Surrogate-model predictions

We ran ML-r²SCAN+rVV10 on a film of V3Si(110) (Pm-3n) on RbHoS2(10-11) (R-3m) (remark: this method failed a lab check: work of separation) and found that its work of separation W_sep is 1.8 J m-2.

We ran ML-r²SCAN+rVV10 on a film of Li(111) (Im-3m) on Pd2Si(0001) (P-62m) and found that its work of separation W_sep is 2.42 J m-2.